KHgF3 in Pm-3m, F migration by the interstitial mechanism, charge: -1, path: the easiest by ML-HSE06 on a learned potential's paths → migration energy ΔE_m 0.1 eV
ordered USe1.5S0.5 in No. 12 by ML-r²SCAN and r²SCAN+rVV10 → high-frequency dielectric constant 9
crystalline Cr3Lu electrode on a-ZrO2, with 7 interfacial O atoms per nm² by ML-DFT (r2SCAN) (remark: a learned potential made the glass; this method failed a lab check) → Φ_m,eff 3.6 eV
film of body-centered cubic sodium(110) on hexagonal molybdenum phosphide (10-10), lattice match 3 by ML-r²SCAN+rVV10 (remark: this method failed a lab check) → ideal work of separation 1.5 J m⁻²